Machine-learning estimates, not calculations

Within ML-estimated HSE06, substitutional Mn on the Ge sublattice beside Fe on the Ge site in rutile GeO2 is found to have a Fermi-level-dependent binding energy at mid-gap of 0.37 eV.